Estimated by a model fitted to DFT

MgS(100)/triclinic HfZrO₄(001) [baddeleyite (001)] interface / ML-predicted r2SCAN+rVV10 / work of interfacial separation: 1.8 J/m2
TiC(100)/Cu₂ZnGeTe₄(100) interface / ML-predicted r2SCAN+rVV10 (remark: this method failed a lab check: work of separation) / work of interfacial separation: 0.5 J/m2
CdBr₂(0001)/KInTe₂(110) interface / ML-predicted r2SCAN+rVV10 / work of interfacial separation: 0.2 J/m2
ZnSe(110)/PbZrO₃(100) interface / ML-predicted r2SCAN+rVV10 / work of interfacial separation: 0.7 J/m2